A fitted model's guesses (not first-principles results):

## In$_{0.15}$Ge$_{0.13}$Se$_{0.72}$ glass
ML-r²SCAN+rVV10 results
remark: a learned potential made the glass
mass per unit volume: 4.70 g/cc